# Output of a DFT surrogate for possibly hypothetical materials (not simulated directly)

Compound	Space group	Theory	Cohesive energy with SOC [eV atom⁻¹]
orthorhombic CuNa2O2Rb	Pnnm, orthorhombic	ML-DFT-r2SCAN	3.32
trigonal CN3Ti8Tl4	P-3m1, trigonal	ML-DFT-r2SCAN	5.07
rhombohedral Ag2BaNi	R3m, rhombohedral	ML-DFT-r2SCAN	3.14
Sc2Pt4TiAl	P-3m1	ML-DFT-r2SCAN	5.83
In2V3B	R-3m	ML-DFT-r2SCAN	4.23
hexagonal PdSc3Se2Zr3	P-62m, hexagonal	ML-DFT-r2SCAN	5.11
orthorhombic Mo2Ta2WZn3	Ibam, orthorhombic	ML-DFT-r2SCAN	4.83
monoclinic C2OTh4	C2/m, monoclinic	ML-DFT-r2SCAN	6.80
La3Al6Ge4Ir4Au12	P-43m	ML-DFT-r2SCAN	4.63
trigonal CuO6PPb	P-31c, trigonal	ML-DFT-r2SCAN	4.23
monoclinic F12Ge5	P21/c, monoclinic	ML-DFT-r2SCAN	4.06
rhombohedral AlNi8Zr3	R3m, rhombohedral	ML-DFT-r2SCAN	5.21
rhombohedral AgCu4Pt3	R-3m, rhombohedral	ML-DFT-r2SCAN	4.33
tetragonal Bi4Hf6Sn5	I4/mmm, tetragonal	ML-DFT-r2SCAN	4.17
monoclinic Ge2La6S3Te	P21/m, monoclinic	ML-DFT-r2SCAN	5.38
monoclinic Au2IrP	P21/m, monoclinic	ML-r2SCAN+rVV10	4.62